# Output of a DFT surrogate for materials that may not exist (not first-principles results)

Formula  Symmetry  System  Functional  Work function [eV]
niobium sulfide Nb2S  C2/m  (001) surface plane  ML-r2SCAN+rVV10  3.67